| Crystal | Symmetry | System | Functional | Work function [eV] |
|---|---|---|---|---|
| TiCo<sub>2</sub>Ho<sub>2</sub> | No. 71 | (010) slab | ML-DFT-r2SCAN | 3.49 |
| CaPd5Se6 | C2/m | (131) surface | ML-DFT-r2SCAN | 5.14 |
| Ir<sub>3</sub>KO<sub>6</sub> | No. 162 | (10-11) slab | ML-DFT-r2SCAN | 4.64 |
| CeSbY | No. 71 | (011) slab | ML-r²SCAN+rVV10 | 2.98 |